Estimated by a model fitted to DFT

## monoclinic zirconium oxide (P2₁/c), Fe interstitial complexed with a Zr vacancy
ML-predicted HSE06 hybrid DFT results
E_b (energy released on pairing) for neutral defects: 6.13 eV